Neural-network predictions for real and hypothetical materials (not calculations)

ML-r²SCAN predicts that Mg3(BO3)F3 (P63/m) has a hole mass of 10.7 m_e.

ML-r2SCAN+rVV10 predicts that monoclinic K7SnBr3O5 (C2/m, #12) has a hole mass of 13.7 m_e.

ML-r2SCAN+rVV10 predicts that orthorhombic Cs2NaAlSb2 (Ibam, #72) has a hole mass of 1.10 m_e.

ML-r²SCAN predicts that rhombohedral Cs2Ca2PuFeO10 (R3, #146) has a hole mass of 12.7 m_e.

ML-HSE06 with spin-orbit coupling where it matters, averaged at 300 K, over all directions gives tetragonal LiMg2BS4 (I-42m, #121) (carriers: holes) a mean hole mass in HSE06 of 1.23 mₑ.

ML-r2SCAN+U+rVV10 predicts that monoclinic K3UCl6 (P21/c, #14) has a hole mass of 40 m_e.

ML-r²SCAN predicts that monoclinic Y3FeCu2Ag2O8 (C2, #5) has a hole mass of 3.3 m_e.

ML-r²SCAN predicts that monoclinic Cu3HgMnSbO6 (C2, #5) has a hole mass of 5.2 m_e.

ML-r2SCAN+rVV10 gives orthorhombic LaBiPdS5 (Pca21, #29) a hole mass of 1.05 m_e.

ML-r2SCAN+rVV10 predicts that K4Mg9CdSb6As2 (Pc) has a hole mass of 0.69 m_e.

ML-r²SCAN gives Cs5Rb5In2O8 (P-1) a hole mass of 13.8 m_e.

ML-r2SCAN+rVV10 gives orthorhombic BaCO3·H2O (Ama2, #40) a hole mass of 4.2 m_e.

ML-r²SCAN predicts that rhombohedral LuZnPO (R-3m, #166) has a hole mass of 0.45 m_e.

ML-r²SCAN predicts that Cd4SnTe6 (Cc) has a hole mass of 0.63 m_e.

ML-r²SCAN gives BaHo2O4 (Pnma) a hole mass of 3.04 m_e.

ML-HSE06 with spin-orbit coupling where it matters, averaged at 300 K, over all directions gives InAl2BS6 (P31) a mean hole mass in HSE06 of 2.51 mₑ.